Predictions of a model fitted to DFT for possibly hypothetical materials.

Bi2SeS (2L) by ML-r²SCAN+rVV10 (remark: this method failed a lab check) → separation work 0.355 J/m2
ThTe2I2 (2L) by ML-r²SCAN+rVV10 (remark: this method failed a lab check) → separation work 0.214 J/m2
bilayer CrBiSe3 by ML-r²SCAN+rVV10 (remark: this method failed a lab check) → separation work 0.307 J/m2
Zr2AsSe2 (2L) by ML-r²SCAN+rVV10 (remark: this method failed a lab check) → separation work 0.343 J/m2
ScI2 (2L) by ML-r²SCAN+rVV10 (remark: this method failed a lab check) → separation work 0.212 J/m2
VS2Se2 (2L) by ML-r²SCAN+rVV10 (remark: this method failed a lab check) → separation work 0.288 J/m2
HfAsSe (2L) by ML-r²SCAN+rVV10 (remark: this method failed a lab check) → separation work 0.406 J/m2
Bi2Se2Te (2L) by ML-r²SCAN+rVV10 (remark: this method failed a lab check) → separation work 0.292 J/m2
AgGaP2Se6 (2L) by ML-r²SCAN+rVV10 (remark: this method failed a lab check) → separation work 0.266 J/m2
AuSe (2L) by ML-r²SCAN+rVV10 (remark: this method failed a lab check) → separation work 0.400 J/m2
V2CS2 (2L) by ML-r²SCAN+rVV10 (remark: this method failed a lab check) → separation work 0.401 J/m2
ZrTeO (2L) by ML-r²SCAN+rVV10 (remark: this method failed a lab check) → separation work 0.309 J/m2
bilayer BaBi2Te4 by ML-r²SCAN+rVV10 (remark: this method failed a lab check) → separation work 0.293 J/m2
ZnAl2S4 (2L) by ML-r²SCAN+rVV10 (remark: this method failed a lab check) → separation work 0.449 J/m2
CdCl2 (2L) by ML-r²SCAN+rVV10 (remark: this method failed a lab check) → separation work 0.181 J/m2
SrCl2 (2L) by ML-r²SCAN+rVV10 (remark: this method failed a lab check) → separation work 0.266 J/m2